Neural-network predictions for possibly hypothetical materials:

Within ML-r2SCAN, Hf4Zn3GaFe2Au12 [P-3m1] is found to have a formation energy from the elements of -0.3 eV/atom.

Ba1 O2 Sr1 [R3̄m] was studied in ML-HSEsol, where its clamped-ion dielectric permittivity ε(∞) equals 3.5.

A (001)-oriented surface of C₉H₁₃ClO₄ [P2₁] (from the bulk band edges) was studied in ML-HSE06, where its ionisation energy equals 6.7 eV.

Within ML-HSE06, a Nb atom occupying a Hf lattice site (Nb_Hf) in Hf1 O4 Ti1 [P2/c] (remark: further charges may be stable) is found to have an acceptor ionization energy (0/-) of 4.0 eV.